Ru(0001) on Al-ended Ta2AlC(0001) (211 MAX structure) was studied in ML-r2SCAN+rVV10 (remark: this method failed a lab check), where its ideal work of separation equals 4.93 J m-2.